1. calcium zinc selenide (Ca<sub>3</sub>ZnSe<sub>4</sub>) in P-43m: ML-r²SCAN high-frequency relative permittivity 4.17
2. bismuth zinc oxide (Bi<sub>2</sub>ZnO<sub>4</sub>) in Fddd: ML-B3LYP high-frequency relative permittivity 5.10
3. Sb3AsP6O24 in P1: ML-HSE high-frequency relative permittivity 2.82
4. AlGe<sub>2</sub>AsN<sub>2</sub> in C2/c: ML-r²SCAN ε<sub>∞</sub> (r2SCAN) 8.3